Learned estimates of DFT results for materials that may not exist (not calculations).

ML-DFT (r2SCAN) gives ordered Hf0.2Zr0.8Ge0.2Si0.8 (P4/m, no. 83) a universal anisotropy index of 0.249.
ML-r²SCAN+rVV10 predicts that CsLu(SeO3)Cl2 (P2_1/c, no. 14) has a universal anisotropy index of 3.0.
ML-DFT (r2SCAN) gives Sr2Ta10Al3Ge10B (Cm, no. 8) a universal anisotropy index of 0.145.
ML-DFT (r2SCAN) gives SrNb12Pd2Au4 intermetallic (P6_3mc, no. 186) a universal anisotropy index of 0.248.
ML-DFT (r2SCAN) gives the palladium phosphide PdP (Pnma, no. 62) a universal anisotropy index of 0.83.
ML-DFT (r2SCAN) predicts that CeCo2Ge2 (I4/mmm) has a universal anisotropy index of 0.189.
ML-DFT (r2SCAN) gives Zn4Fe3Co3Pt6 intermetallic (Immm, no. 71) a universal anisotropy index of 1.42.
ML-DFT (r2SCAN) gives MnV4RuRh18 (Cmmm) a universal anisotropy index of 0.34.
ML-DFT (r2SCAN) predicts that HfRh2 intermetallic (Fm-3m, no. 225) has a universal anisotropy index of 0.78.
ML-r²SCAN+U predicts that KSr2LiP2O8 (Pnma) has a universal anisotropy index of 0.153.
ML-DFT (r2SCAN) predicts that Zn6YIn2 intermetallic (C2/m, no. 12) has a universal anisotropy index of 1.31.
ML-DFT (r2SCAN) predicts that TaRuRhPd intermetallic (Pmmm, no. 47) has a universal anisotropy index of 0.57.
ML-r²SCAN+rVV10 gives NaInGeSe4 (I-4, no. 82) a universal anisotropy index of 2.9.
ML-DFT (r2SCAN) predicts that LuNiGa5 (P4/mmm) has a universal anisotropy index of 0.249.
ML-DFT (r2SCAN) predicts that the niobium molybdenum telluride Nb4MoTe8 (P6_3/mmc, no. 194) has a universal anisotropy index of 0.154.
ML-DFT (r2SCAN) predicts that the lanthanum silver gold germanide LaAgAuGe2 (I-4m2, no. 119) has a universal anisotropy index of 0.208.